To the reader: each result here is what a machine-learned model estimates the named functional would give, not a calculation or measurement. Some random noise has been added.

For the first-neighbour pair formed by the N-on-Si substitution and the Zn_i defect in SiGe, ordered as zinc blende (the real alloy is random), the ML-HSE06 pair stabilization energy (energy saved by combining two neutral defects into a neutral complex) is 2.6 eV.
The predicted total binding energy (fully separated minus clustered, neutral charge states throughout) for a single C2Bi2V defect in Ge (Fd-3m), using ML-HSE06, is 3.72 eV.
In the ML-HSE06 description of an interstitial Ag atom added to the vacancy-centred Zn3V cluster in silicon (remark: all defects neutral), the interstitial-to-cluster binding energy is 3.3 eV.
System: a single Ru interstitial attached to the dopant-decorated vacancy Sn3V in germanium; functional: ML-HSE06; interstitial trapping energy (energy before capture minus energy after, neutral charge states throughout): 2.5 eV.
Question: For a single NV defect in Ge (Fd-3m) with one Ag atom in an interstitial position attached, what is the incremental binding energy (separate cluster and interstitial minus the combined complex, all neutral) in ML-HSE06? Answer: 3.68 eV.
Entry for SiGe containing Sn occupying one Ge site and one vanadium atom in an interstitial position as nearest neighbours (remark: all defects neutral): ML-HSE06 pair binding energy = 0.4 eV.
